Estimates from a network trained on simulations for real and hypothetical materials (not calculations)

compound, space group, system, theory, remark, result
a-MgO-Al₂O₃-SiO₂ (molar ratio 52.8:22.7:24.5), -, -, ML-r²SCAN, a learned potential made the glass, formation energy -2.99 eV per atom
In in Pt at 550 K, -, -, ML-r²SCAN, -, ΔG_seg (bulk → GB) -0.18 eV
rhombohedral InGaO₃, R3̄, germanium-for-gallium substitution, ML-r2SCAN with HSE06 band edges, further charges may be stable, (0/+) thermodynamic transition level above the valence band edge 3.39 eV
monoclinic Ca₃B₂N₄, Cc, native calcium interstitial, ML-r2SCAN with HSE06 band edges, further charges may be stable, (0/+) thermodynamic transition level above the valence band edge 3.39 eV